* monoclinic Na₃Cu₄GeO₁₀ [C2], point defect Co_Ge: ML-HSE (remark: further charges may be stable) transition level above valence band (+1/0) 0.22 eV
* Sr3NiHfO6 [R-3c]: ML-r2SCAN+U (remark: without LO-TO splitting) highest zone-center phonon 652 cm⁻¹
* cubic Y₃InC [Pm-3m], C and Y on each other's sites, charge: 0: ML-r²SCAN energy to exchange two nearby atoms 9.72 eV
* orthorhombic La₂Ca₅Sn₃ [Ibam], (130)-oriented surface: ML-r²SCAN surface energy 0.71 J/m²
* orthorhombic KBa₄Cd₃ [Pmmm]: ML-r²SCAN formation energy -0.21 eV per atom
* cubic SrF₂ (strontium fluoride) [Fm-3m], (111)-oriented surface: ML-r²SCAN ionization energy 8.20 eV
* cubic ScZnBi [F-43m], (100)-oriented surface: ML-RPBE adsorption energy of C by RPBE 3.12 eV
* monoclinic PdYV₄O₁₂ [C2]: ML-r2SCAN+U electron effective mass 6.8 electron masses
* junction between Ge and AlGaAs (Al fraction 0.875) on a (001) GaAs substrate: ML-HSE06 with spin–orbit coupling (remark: this method failed a lab check) electron barrier from the first layer into the second 0.05 eV
* Zn6FeCoAu24 [P6]: ML-r²SCAN plasma frequency 4.52 eV
* junction between SiGe (Ge fraction 0.625) and Si on a (001) GaAs substrate: ML-HSE06 with spin–orbit coupling (remark: this method failed a lab check) electron barrier from the first layer into the second -0.54 eV
* Li3AgRu4O14 [R-3m], neutral O vacancy, O-rich: ML-r²SCAN formation energy 0.03 eV
* monoclinic Cs₂NpPu₂S₆ [C2/m], point defect Sb_S, in the growth regime where the defect forms most readily: ML-r2SCAN+rVV10 with HSE06 band edges (remark: further charges may be stable) formation energy with Fermi level in mid gap 1.53 eV
* Fr2Ac2PaSe6 [C2/m]: ML-r2SCAN+rVV10 estimated band gap 0.98 eV
* junction between SrSn₀.₂₅Ti₀.₇₅O₃ and NaTaO₃ on a (001) Ba₀.₅Sr₀.₅TiO₃ substrate: an ML model of a dielectric-dependent hybrid with spin–orbit coupling (remark: this method failed a lab check) hole barrier from the first layer into the second 0.23 eV
* CoF₂(100) [P4₂/mnm] grown on CuTe(001) [Pmmn]: ML-r2SCAN+rVV10 (remark: this method failed a lab check) work of separation 0.29 J/m²